# ML estimates (not calculations)

monoclinic SrCaAlAsO6(0 1 0) surface (No. 8)
functional: ML-r2SCAN
surface energy σ: 1.36 J m-2